# A fitted model's guesses for possibly hypothetical materials (not simulated directly)

amorphous Ga90Ta6Y4 oxynitride with 31% N
functional: an ML model of a learned potential
specific mass: 4.8 g/cm3

amorphous Si61Ti25Al7Au7 oxynitride with 23% N
functional: an ML model of a learned potential
specific mass: 3.1 g/cm3

amorphous Al0.63Si0.27Ti0.1O1.69
functional: an ML model of a learned potential
specific mass: 2.8 g/cm3

amorphous silicon lanthanum oxynitride (La/(Si+La) = 0.26, N/(N+O) = 0.12)
functional: an ML model of a learned potential
specific mass: 3.5 g/cm3

amorphous Si8Sb9S71Te12
functional: an ML model of a learned potential
specific mass: 3.0 g/cm3

amorphous Ga0.06Ge0.16Se0.63S0.15
functional: an ML model of a learned potential
specific mass: 3.8 g/cm3

amorphous Si0.61Ta0.32Al0.07O2.12
functional: an ML model of a learned potential
specific mass: 3.7 g/cm3

amorphous silicon strontium aluminum lanthanum oxynitride (Sr/(Si+Sr+Al+La) = 0.17, Al/(Si+Sr+Al+La) = 0.16, La/(Si+Sr+Al+La) = 0.11, N/(N+O) = 0.19)
functional: an ML model of a learned potential
specific mass: 3.4 g/cm3

amorphous Ta0.41Si0.27La0.26Sc0.06O2.04
functional: an ML model of a learned potential
specific mass: 5.8 g/cm3

amorphous As17Ge11Se72
functional: an ML model of a learned potential
specific mass: 4.1 g/cm3

amorphous Ge0.42As0.17Te0.41
functional: an ML model of a learned potential
specific mass: 5.2 g/cm3

amorphous silicon gallium lanthanum oxynitride (Ga/(Si+Ga+La) = 0.36, La/(Si+Ga+La) = 0.27, N/(N+O) = 0.1)
functional: an ML model of a learned potential
specific mass: 4.3 g/cm3

amorphous Al0.95Ta0.05O1.55
functional: an ML model of a learned potential
specific mass: 3.3 g/cm3

amorphous Mg56Si38Mn6 oxide
functional: an ML model of a learned potential
specific mass: 2.8 g/cm3

amorphous La0.37Si0.37Sc0.14Al0.12O1.69
functional: an ML model of a learned potential
specific mass: 4.3 g/cm3

amorphous Si0.06As0.14Se0.6S0.2
functional: an ML model of a learned potential
specific mass: 3.5 g/cm3